These calculated values have been blurred a little, so none is exact

Q: What does approximate HSE06 give for a fluorine atom occupying an oxygen site next to a hydrogen atom at an interstitial site in α-quartz SiO2?
A: The E(+2/0) − E_VBM is 2.49 eV.

Q: What does approximate HSE06 give for the 1NN complex of a vacancy left by a missing O atom with Al at a site normally held by Hf in monoclinic HfO2 (remark: at or just beyond a band edge in HSE06)?
A: The (-2/-3) level measured from the valence band maximum is 5.63 eV.

Task: estimate the approximate HSE06 result for Zn at a Ga site in crystalline InGaZnO4, with Ga and Zn ordered in rows.
Answer: ε(+1/0) referenced to the valence band edge 0.08 eV

Task: estimate the approximate HSE06 result for the nearest-neighbour pair of N at a site normally held by O and the Ta_Zr substitutional defect in monoclinic ZrO2.
Answer: ε(+5/+3) above the valence band maximum 1.31 eV